Surrogate-model predictions

{"formula": "hafnium silicate", "sg": "I4₁/amd, tetragonal", "case": "Ni–Fe defect pair (Ni_{Hf}–Feᵢ)", "xc": "ML-predicted DFT-HSE06", "binding energy (Ni_{Hf}³⁻ + Feᵢ¹⁻ ⇌ (Ni_{Hf}–Feᵢ)⁴⁻, > 0 is attractive) [eV]": 0.76}
{"formula": "zincblende gallium phosphide", "sg": "F4̄3m, cubic", "case": "C–Ni defect pair (Cᵢ–Niᵢ)", "xc": "ML-predicted DFT-HSE06", "binding energy (Cᵢ⁰ + Niᵢ⁰ ⇌ (Cᵢ–Niᵢ)⁰, > 0 is attractive) [eV]": 0.94}
{"formula": "2H-WS2", "sg": "P63/mmc", "case": "Ga on W's site next to O on S's site", "xc": "ML-predicted DFT-HSE06", "binding energy (Ga_{W}²⁻ + O_{S}⁰ ⇌ (Ga_{W}–O_{S})²⁻, > 0 is attractive) [eV]": 0.24}
{"formula": "beta-Ga2O3", "sg": "C2/m", "case": "Sc on Ga's site next to interstitial N", "xc": "surrogate DFT-HSE06", "binding energy (Fermi energy at the conduction band edge, > 0 is attractive) [eV]": 0.41}
{"formula": "rhombohedral lanthanum aluminate", "sg": "R3̄c, rhombohedral", "case": "Na–vacancy defect pair (Na_{Al}–V_{La})", "xc": "ML-predicted DFT-HSE06", "binding energy (Na_{Al}⁰ + V_{La}¹⁻ ⇌ (Na_{Al}–V_{La})¹⁻, > 0 is attractive) [eV]": 1.86}
{"formula": "wurtzite zinc oxide", "sg": "P6₃mc, hexagonal", "case": "Se–Ti defect pair (Se_{O}–Ti_{Zn})", "xc": "surrogate DFT-HSE06", "binding energy (Se_{O}⁰ + Ti_{Zn}²⁺ ⇌ (Se_{O}–Ti_{Zn})²⁺, > 0 is attractive) [eV]": -0.02}
{"formula": "wurtzite aluminum nitride", "sg": "P6₃mc, hexagonal", "case": "Sn–Cl defect pair (Sn_{Al}–Clᵢ)", "xc": "ML-DFT-HSE06", "binding energy (Sn_{Al}¹⁺ + Clᵢ¹⁺ ⇌ (Sn_{Al}–Clᵢ)²⁺, > 0 is attractive) [eV]": -0.6}
{"formula": "2H-tungsten diselenide", "sg": "P6₃/mmc, hexagonal", "case": "Br–H defect pair (Br_{Se}–Hᵢ)", "xc": "ML-predicted DFT-HSE06", "binding energy (Br_{Se}¹⁺ + Hᵢ¹⁺ ⇌ (Br_{Se}–Hᵢ)²⁺, > 0 is attractive) [eV]": -0.39}
{"formula": "CaF2", "sg": "Fm-3m", "case": "Al on Ca's site next to O on F's site", "xc": "surrogate DFT-HSE06", "binding energy (Al_{Ca}¹⁺ + O_{F}¹⁻ ⇌ (Al_{Ca}–O_{F})⁰, > 0 is attractive) [eV]": 1.42}
{"formula": "wurtzite GaN", "sg": "P63mc", "case": "Sb on Ga's site next to a vacancy of N", "xc": "estimated DFT-HSE06", "binding energy (Sb_{Ga}²⁺ + V_{N}¹⁺ ⇌ (Sb_{Ga}–V_{N})³⁺, > 0 is attractive) [eV]": -0.32}
{"formula": "θ-alumina", "case": "C dopant on an Al site neighboring the vanadium interstitial", "xc": "estimated DFT-HSE06", "binding energy (Fermi energy at the conduction band edge, > 0 is attractive) [eV]": 3.7}
{"formula": "4H-silicon carbide", "case": "Ba–vacancy defect pair (Ba_{C}–V_{C})", "xc": "ML-predicted DFT-HSE06", "binding energy (Fermi energy at the valence band edge, > 0 is attractive) [eV]": 1.18}